ML-r2SCAN+U gives V2Fe2H2PbO10 (R-3m) a K0 of 106 GPa.